Q: What does ML-r²SCAN+rVV10 give for ML α-In2Se3 (tetrahedral In down) in contact with Pd (100)?
A: The unrelaxed separation energy per unit area is 1.85 J m-2.